These calculated values have been blurred a little, so none is exact

[approximate HSE06] β-Ga2O3, vacant Ga site as a nearest neighbour of substitutional Sn on the Ga site (remark: Sn_Ga–v_Ga can rearrange into a lower defect; v_Ga can rearrange into a lower defect): charge-neutral pair binding energy = 3.74 eV
[approximate HSE06] HfZrO4 in Pc, 1NN complex of the C_O substitutional defect with Y on the Zr sublattice, an ordered alloy: charge-conserving binding energy for C_O(-2) + Y_Zr(-1) → C_O–Y_Zr(-3) = -0.13 eV
[approximate HSE06] bulk hexagonal BN, C on B's site next to C on N's site: binding energy (positive if they attract) (C_B(+1) + C_N(0) → C_B–C_N(+1)) = 1.25 eV
[approximate HSE06] monoclinic ZrO2, complex of a Ga atom occupying a Zr site and Ge on the Zr site: E_B (neutral) = 0.05 eV
[approximate HSE06] wurtzite GaN, complex of the P_N substitutional defect and an extra N atom between lattice sites at nearest-neighbour separation: binding energy of the pair in charge state -1 = 0 eV
[approximate HSE06] MgO in Fm-3m, Al_Mg substitutional defect paired with Ga at a site normally held by Mg at nearest-neighbour distance: equilibrium binding energy at mid-gap = -0.13 eV
[approximate HSE06] SiGe, ordered as zinc blende (the real alloy is random), silicon vacancy paired with an extra, interstitial hydrogen atom: fixed-charge binding energy for v_Si(-1) + H_i(+1) → v_Si–H_i(0) = 1.19 eV
[approximate HSE06] 4H-SiC in P63mc, complex of a single Sc atom replacing Si and the Be-on-Si substitution at nearest-neighbour separation (remark: Be_Si–Sc_Si can rearrange into a lower defect): pair binding energy (Be_Si(0) + Sc_Si(0) → Be_Si–Sc_Si(0)) = 1.15 eV
[approximate HSE06] monoclinic HfO2 in P21/c, extra, interstitial N atom paired with an extra, interstitial N atom (remark: N_i can rearrange into a lower defect): binding energy (positive if they attract) (N_i(-1) + N_i(-1) → N_i–N_i(-2)) = 2.03 eV
[approximate HSE06] zinc-blende GaP, Te_P-Te_P complex (remark: the host may rearrange around Te_P–Te_P(0)): defect-pair binding energy for Te_P(+1) + Te_P(+1) + 2 e⁻ → Te_P–Te_P(0) = 0.35 eV
[approximate HSE06] bixbyite In2O3, complex of a Hf_In substitution and substitutional Si on the In sublattice: binding energy at E_F = the host's own trapped hole's level = 0.16 eV
[approximate HSE06] rutile GeO2 in P42/mnm, nitrogen at an oxygen site beside aluminum at a germanium site (remark: Al_Ge–N_O(+4) may not be converged; N_O(+5) can rearrange into a lower defect; N_O(+5) may not be converged; the host may rearrange around N_O(+5)): binding energy for E_F pinned at the valence band's top = 2.69 eV
[approximate HSE06] Si2N2O in Cmc21, complex of a C_N substitution and a N_O substitution: binding energy of the complex formed via C_N(0) + N_O(+1) → C_N–N_O(+1) = 0.96 eV
[approximate HSE06] rutile SnO2, substitutional N on the O sublattice beside In replacing a Sn atom: association energy for In_Sn(-1) + N_O(0) → In_Sn–N_O(-1) = -0.3 eV
[approximate HSE06] tetragonal SrTiO3, Nb on Ti's site next to interstitial H (remark: sensitive to the host's soft mode; the perfect host can distort, which the reference lacks): binding energy with the Fermi level at the conduction band's bottom = -0.11 eV
[approximate HSE06] α-Al2O3 in R-3c, one Hf atom in place of a host Al atom next to the F_O substitutional defect (remark: some electrons of F_O–Hf_Al(-4) may be the host's own; some electrons of Hf_Al(-2) may be the host's own): charge-conserving binding energy for F_O(-1) + Hf_Al(-2) + e⁻ → F_O–Hf_Al(-4) = 2.85 eV
[approximate HSE06] cubic ZnTe, Cl_Te-Cl_Te complex (remark: the host may rearrange around Cl_Te–Cl_Te(0)): binding energy with pair and constituents neutral = 1.65 eV
[approximate HSE06] HfSiO4 in I41/amd, nearest-neighbour configuration of Si substituting for Hf and a single Hf vacancy (remark: the host may rearrange around Si_Hf–v_Hf(+2); the host may rearrange around v_Hf(+2)): fixed-charge binding energy for Si_Hf(0) + v_Hf(+2) → Si_Hf–v_Hf(+2) = 1.61 eV
[approximate HSE06] germanium, nearest-neighbor pair of Si substituting for Ge and In at a Ge site: defect-pair binding energy for In_Ge(-1) + Si_Ge(0) → In_Ge–Si_Ge(-1) = -0.1 eV
[approximate HSE06] 2H-AlN, Sc replacing an Al atom beside Li replacing an Al atom: reaction energy gain for Li_Al(+1) + Sc_Al(0) → Li_Al–Sc_Al(+1) = 0.32 eV
[approximate HSE06] zinc-blende InP in F-43m, H_i defect directly beside a single H interstitial: energy lowering upon pairing, H_i(-1) + H_i(+1) → H_i–H_i(0) = 1.9 eV
[approximate HSE06] silicon, Ga in place of one Si atom beside an Au atom occupying a Si site: binding energy (positive if they attract) (Au_Si(-1) + Ga_Si(-1) → Au_Si–Ga_Si(-2)) = 0.56 eV
[approximate HSE06] zinc-blende ZnS, Na on Zn's site next to a vacancy of Zn (remark: the host may rearrange around Na_Zn–v_Zn(0); Na_Zn–v_Zn can rearrange into a lower defect; the host may rearrange around v_Zn(+1)): binding energy when E_F lies at the valence band's top = 0.77 eV
[approximate HSE06] InGaZnO4 in P2/m, 1NN complex of a vacancy left by a missing O atom with Li occupying one Zn site, an ordered alloy: binding energy (Fermi level at the conduction band's bottom) = 0.14 eV